Rough figures, taken from calculations and perturbed at random.

Here the valence offset (film less substrate) for I-42d SiO2 (101) with a P-3m1 TiS2 (0001) overlayer is given by approximate r²SCAN+rVV10 with HSE06 band edges as about 4.21 eV.
Within approximate HSE, the binding energy (positive if they attract) (between neutral defects) for the complex formed by a vacancy on the Ge sublattice and a Si-on-Ge substitution in rutile GeO2 (P4_2/mnm) (remark: the host may rearrange around Si_Ge–v_Ge(0); Si_Ge–v_Ge can rearrange into a lower defect; v_Ge(0) can rearrange into a lower defect; the host may rearrange around v_Ge(0); v_Ge can rearrange into a lower defect) comes to about 0.55 eV.
In approximate HSE06 + spin-orbit coupling, the electron barrier from the first layer into the second associated with the MgS0.3125Se0.6875/CdS0.625Se0.375 interface, (001) orientation, at the in-plane lattice constant of InP is -0.91 eV.
The value we adopt for the approximate HSE binding energy (positive if they attract) (between neutral defects) of the complex formed by a F-on-O substitution and a C-on-Al substitution in α-Al2O3 (remark: C_Al–F_O can rearrange into a lower defect) is 4.17 eV.
Using approximate r²SCAN, we find that the segregation energy (from the interior of In0.5Ga0.5As) for Be in place of Ga or In at the interface of In0.5Ga0.5As on InP(001) (1.43×10¹⁴ per cm²) is about 0.09 eV.
The table lists the approximate r²SCAN+rVV10 with HSE06 band edges hole barrier from the lower sheet into the upper for a vertical PtSTe/SnS heterostructure of monolayers (remark: this method failed a lab check: barrier for holes) as 0.01 eV.
If approximate HSE is used for the complex formed by a Zn-on-In substitution and a N-on-P substitution in zinc-blende InP, the resulting binding energy (positive if they attract) (Fermi level at the conduction band's bottom) is about 0.34 eV.
